Properties predicted by machine learning for materials that may not exist (not first-principles results).

ML-DFT-r2SCAN run on GeNi7 (I-42m, #121) finished: shear elastic modulus = 86 GPa
ML-DFT-r2SCAN run on Mg2ScAu4Ga3 (P-4m2, #115) finished: shear elastic modulus = 24.7 GPa
ML-DFT-r2SCAN run on Ti9VB2Sb6 (P312) finished: shear elastic modulus = 83 GPa
ML-DFT-r2SCAN run on ZrTaWC3 (C2/m, #12) finished: shear elastic modulus = 207 GPa